Estimates from a network trained on simulations for materials that may not exist (not first-principles results).

At the ML-r²SCAN level, NiW(001) surface [P4/mmm] shows a workfunction of 4.6 eV.